Y0.34Mg0.24Sc0.23Al0.19O1.38 glass | ML-r2SCAN (remark: a learned potential made the glass) | estimated bandgap energy with band tails included 4.01 eV
Sr0.55Y0.35Si0.1O1.275 glass | ML-HSE06 (remark: a learned potential made the glass) | estimated bandgap energy with band tails included 4.37 eV
Ta0.53Si0.34Sr0.13OxNy glass (N/(N+O) = 0.37) | ML-HSE06 (remark: a learned potential made the glass) | estimated bandgap energy with band tails included 3.36 eV
As13Ge26Se55Si6 glass | ML-HSE06 (remark: a learned potential made the glass) | estimated band gap (tail states excluded) 2.10 eV